Estimated by a model fitted to DFT

formula	symmetry	case	functional	remark	result
β-Ga2O3	C2/m	extra, interstitial O atom beside a Zn_Ga substitution	ML-HSE06	shallow levels aren't counted	0/-1 charge-state transition energy above the VBM 2.09 eV
zinc-blende GaAs	-	one Fe atom in an interstitial position directly beside Zr substituting for Ga	ML-predicted HSE06	shallow levels aren't counted	+2/+1 thermodynamic level (from VBM) 0.4 eV
cubic O3Y2	-	vanadium interstitial next to F incorporated on the O sublattice	ML-estimated HSE06	shallow levels aren't counted	transition level above valence band (+1/0) 4.58 eV
diamond	-	extra, interstitial Ni atom beside a Ni_i interstitial	ML-predicted HSE06	shallow levels aren't counted	+2/+1 level relative to the VBM 0.82 eV
wurtzite ZnO	-	Na on Zn's site next to Re on Zn's site	ML-HSE06	shallow levels aren't counted	+2/+1 charge-state transition energy above the VBM 1.57 eV
β-Si3N4	-	carbon replacing a silicon atom next to substitutional sulfur on the nitrogen sublattice	ML-predicted HSE06	shallow levels aren't counted	ε(-1/-3) referenced to the valence band edge 4.89 eV
alpha-quartz GeO2	-	complex of a Sc atom occupying a Ge site and substitutional Sc on the Ge sublattice	surrogate HSE06	shallow levels aren't counted	(0/-1) level measured from the valence band maximum 1.97 eV
m-HfO2	-	Fe_i defect immediately neighbouring one Cr atom in an interstitial position	ML-estimated HSE06	shallow levels aren't counted	thermodynamic -1/-2 level above the valence band 5.39 eV